A fitted model's guesses for known or invented materials:

ML-r2SCAN meta-GGA run on Pd5Ag2Si3 in No. 123 finished: plasma energy = 5.00 eV
an ML model of the bands' velocities (r2SCAN, with PBEsol's spin-orbit correction) run on HfMg6CdPt5 in No. 221 finished: plasma energy ħω_p (r2SCAN) = 4.75 eV
ML-r2SCAN meta-GGA run on GaVCrAl in No. 216 finished: plasma energy = 3.25 eV
ML-r2SCAN meta-GGA run on TaFe4Al in No. 216 finished: plasma energy = 2.95 eV
ML-r2SCAN+rVV10 run on Sr3In8Fe3Sn3Pd8 in No. 123 finished: plasma energy = 3.09 eV
ML-r2SCAN meta-GGA run on Y2Pt4ZnIn3 in No. 115 finished: plasma energy = 4.39 eV
ML-r2SCAN meta-GGA run on Y3Ni2Au in No. 123 finished: plasma energy = 5.42 eV
ML-r2SCAN meta-GGA run on Nd4Sm8Gd6Hf3O3 in P21/m finished: plasma energy = 1.54 eV
ML-r2SCAN meta-GGA run on Cu12Zn3Si in No. 123 finished: plasma energy = 7.62 eV
ML-r2SCAN meta-GGA run on Y4Pd2Ga5 in No. 10 finished: plasma energy = 3.99 eV
ML-r2SCAN+rVV10, from the Fermi surface run on ThWGe2 in No. 62 finished: average plasma frequency ωp = 2.40 eV
ML-r2SCAN meta-GGA run on Yb2LaPt3 in No. 164 finished: plasma energy = 3.23 eV
ML-r2SCAN meta-GGA run on NiTa2 in Pnma finished: plasma energy = 3.29 eV
ML-r2SCAN meta-GGA run on Rb10V2In6Pd5Au in No. 25 finished: plasma energy = 1.56 eV
ML-r2SCAN meta-GGA run on Hf2Cr4Si5 in No. 72 finished: plasma energy = 1.65 eV
ML-r2SCAN meta-GGA run on Ca3Li8Ge3 in No. 71 finished: plasma energy = 2.03 eV
ML-r2SCAN meta-GGA run on Mo3Be2B2 in Cmcm finished: plasma energy = 3.94 eV
ML-r2SCAN meta-GGA run on La2ZnAl2 in No. 12 finished: plasma energy = 2.07 eV
ML-r2SCAN meta-GGA run on ZrNbNi17Ag3Ge10 in No. 166 finished: plasma energy = 2.96 eV
ML-r2SCAN meta-GGA run on Fe8Ga in No. 139 finished: plasma energy = 5.27 eV
ML-r2SCAN meta-GGA run on TiCoSi in No. 62 finished: plasma energy = 1.94 eV
ML-r2SCAN meta-GGA run on FeHg4 in C2/m finished: plasma energy = 4.34 eV
ML-r2SCAN meta-GGA run on Ca2Bi4ScSn3 in No. 115 finished: plasma energy = 4.00 eV
ML-r2SCAN meta-GGA run on Ba4Al8In3Ir6 in P4/nmm finished: plasma energy = 3.19 eV
ML-r2SCAN+rVV10 run on RbLa2O2 in No. 139 finished: plasma energy = 2.15 eV
ML-r2SCAN meta-GGA run on Sr15La5MgAg3 in No. 166 finished: plasma energy = 1.23 eV
ML-r2SCAN meta-GGA run on ZrTi2RhC in No. 123 finished: plasma energy = 3.50 eV
ML-r2SCAN meta-GGA run on Mg2ZrIn5AgPd5 in No. 143 finished: plasma energy = 3.90 eV
ML-r2SCAN meta-GGA run on Sn2IrO6 in No. 65 finished: plasma energy = 1.14 eV
ML-r2SCAN meta-GGA run on Eu2Hf22Ga23Ir in No. 49 finished: plasma energy = 2.20 eV
ML-r2SCAN, from the Fermi surface run on ZrZn3 in Im-3 finished: average plasma frequency ωp = 3.66 eV
ML-r2SCAN meta-GGA run on Sc2Co5InSi2 in No. 127 finished: plasma energy = 2.39 eV